{"formula": "YMgAsO", "sg": "P4/nmm", "xc": "ML-hybrid DFT (HSE06)", "estimated band gap [eV]": 1.94}